Estimated by a model fitted to DFT

Within ML-estimated r2SCAN, the fluorine–vacancy pair moving on the sulfur sublattice in zincblende ZnS (singly positive) is found to have a migration barrier of 2.47 eV.
Iodine diffusing interstitially in bixbyite Y₂O₃ (singly negative) was studied in ML-r2SCAN, where its migration barrier equals 1.43 eV.
Within ML-predicted HSE06, sodium diffusing interstitially in zincblende GaP (singly positive) is found to have a migration barrier of 1.03 eV.
Mo migration by the vacancy mechanism in InP (space group F-43m) (zinc-blende, on In's site, paired with a vacancy of In, charge -2) was studied in ML-predicted HSE06, where its migration barrier equals 2.06 eV.
Within surrogate HSE06, bismuth diffusing interstitially in wurtzite GaN (singly positive) is found to have a migration barrier of 1.42 eV.
Within surrogate r2SCAN, sulfur diffusing interstitially in zircon-type ZrSiO₄ (doubly negative) is found to have a migration barrier of 0.43 eV.
Within ML-predicted r2SCAN, Ge migration by the interstitial mechanism in SnO2 (space group P42/mnm) (rutile, charge +4) is found to have a migration barrier of 0.54 eV.
Within ML-predicted r2SCAN, the germanium–vacancy pair moving on the zinc sublattice in zincblende ZnTe (doubly negative) is found to have a migration barrier of 1.57 eV.